Machine-learning estimates, not calculations

Compound, Functional, Remark, Work of separation [J/m²]
BaAg2(011)/SmRh(100) interface, estimated r2SCAN+rVV10, -, 2.06
Ta3Al2C(100)/ZrSiS(001) interface, estimated r2SCAN+rVV10, -, 1.86
Ru(0001)/tetragonal HfO2(101) interface, estimated r2SCAN+rVV10, this method failed a lab check: work of separation, 1.63
Pd(001) bonded to Pt-terminated PtCoO2(0001) (delafossite structure), estimated r2SCAN+rVV10, "this method has passed no lab check, and failed one on pairs that react", 4.78
Ba3V2O8(0001)/SiO2(101) (I-42d) interface, estimated r2SCAN+rVV10, -, 0.58
Ta(111)/LuIr2(111) interface, estimated r2SCAN+rVV10, -, 5.32
Fm-3m LaSe(100) on Pm-3m RuAl(110), estimated r2SCAN+rVV10, -, 2.32
P63/mmc Dy(10-10) on P63/mmc MoS2(0001), estimated r2SCAN+rVV10, this method failed a lab check: work of separation, 1.63
Li(110) on Co-ended CoSi(111) (FeSi structure), estimated r2SCAN+rVV10, "this method has passed no lab check, and failed one on pairs that react", 2.34
Ni3Sn4(20-1)/HfB2(10-11) interface, estimated r2SCAN+rVV10, -, 2.66
TbHg(110)/AgLaOS(001) interface, estimated r2SCAN+rVV10, this method failed a lab check: work of separation, 2.06
TiSi2(001) (Fddd)/Y5Ge3(10-10) interface, estimated r2SCAN+rVV10, -, 2.61